Learned estimates of DFT results (not first-principles results):

* C24H16MgF6O4 (space group P-1): ML-r2SCAN+rVV10 shifted to the HSE06 gap RI at 589 nm 1.78
* Cl6Fr2InK (space group Fm-3m): ML-r2SCAN+rVV10 shifted to the HSE06 gap RI at 589 nm 1.72
* Ag3Ce4La2Na3S12 (space group P21): ML-r2SCAN+rVV10 shifted to the HSE06 gap RI at 589 nm 2.32
* Cl6CsMnV (space group C2): ML-r2SCAN+U+rVV10 shifted to the HSE06 gap RI at 589 nm 1.75
* BiBr6Li3 (space group C2): ML-r2SCAN+rVV10 shifted to the HSE06 gap RI at 589 nm 2.13
* B3CsO5 (space group P212121): ML-r2SCAN shifted to the HSE06 gap RI at 589 nm 1.57
* As3Mg3Sc (space group Pnma): ML-r2SCAN shifted to the HSE06 gap RI at 589 nm 4.20
* AlGaK2S8Zr2 (space group P21): ML-r2SCAN shifted to the HSE06 gap RI at 589 nm 2.47
* K2Pt(OH)6 (space group R-3): ML-r2SCAN shifted to the HSE06 gap RI at 589 nm 1.78
* BaGeS2 (space group Pnma): ML-r2SCAN+rVV10 shifted to the HSE06 gap RI at 589 nm 2.80
* Sr4FeTa10O30 (space group Imm2): ML-r2SCAN+U shifted to the HSE06 gap RI at 589 nm 2.17
* F6GeKNa (space group P-31c): ML-r2SCAN shifted to the HSE06 gap RI at 589 nm 1.36